Estimates for ideal, clean interfaces

- cubic SrHg (100)/cubic CaF2 (110) interface: estimated r2SCAN+rVV10 (remark: this method failed a lab check: work of separation) work of separation 0.6 J m-2
- Pd (001) in contact with X1 oxyorthosilicate-structured La2SiO5 (100): estimated r2SCAN+rVV10 (remark: this method failed a lab check: a work of adhesion's change between two substrates) work of separation 1.1 J m-2